Surrogate-model predictions

Formula, Symmetry, Case, Method, Result
HfZrO4, Pc, "Li on Zr's site next to Re on Hf's site, an ordered alloy", estimated HSE06, association energy for Li_Zr(-3) + Re_Hf(+1) → Li_Zr–Re_Hf(-2) 0.71 eV
monoclinic HfO2, P21/c, K_Hf-S_O pair, ML-estimated HSE06, defect-pair binding energy for K_Hf(-1) + S_O(+2) → K_Hf–S_O(+1) 4.12 eV
orthorhombic Si2N2O, -, B on Si's site next to Be on Si's site, ML-predicted HSE06, binding energy (attraction positive) for B_Si(0) + Be_Si(0) → B_Si–Be_Si(0) 1.27 eV
β-Si3N4, -, Ti substituting for Si next to Nb substituting for Si, surrogate HSE06, binding energy (positive if they attract) (between neutral defects) 0.61 eV
α-Al2O3, -, 1NN complex of one Sn atom in place of a host Al atom with Re substituting for Al, estimated HSE06, association energy for Re_Al(-1) + Sn_Al(-1) → Re_Al–Sn_Al(-2) 0.41 eV
rutile SnO2, P42/mnm, K on Sn's site next to Mg on Sn's site, ML-estimated HSE06, binding energy (positive if they attract) (K_Sn(-2) + Mg_Sn(-2) → K_Sn–Mg_Sn(-4)) -0.51 eV
bixbyite In2O3, Ia-3, Lu on In's site next to Sn on In's site, ML-predicted HSE06, Fermi-level-dependent binding energy at mid-gap 0.01 eV
CaF2, Fm-3m, Zn on Ca's site next to interstitial F, ML-estimated HSE06, binding energy (Fermi level at mid-gap) 0.39 eV
4H-SiC, -, Si on C's site next to interstitial Li, ML-predicted HSE06, pair binding energy at total charge -1 0.52 eV
baddeleyite (ZrO2), -, Ti_Zr-Cu_i complex, surrogate HSE06, energy gain upon Ti_Zr(-1) + Cu_i(0) → Ti_Zr–Cu_i(-1) 0.7 eV
cubic BN, -, S on N's site next to Sb on B's site, ML-estimated HSE06, binding energy of the complex formed via S_N(+1) + Sb_B(0) → S_N–Sb_B(+1) 0.23 eV
silicon, -, nearest-neighbour configuration of P on the Si sublattice and substitutional Cu on the Si site, estimated HSE06, Fermi-level-dependent binding energy at mid-gap 1.06 eV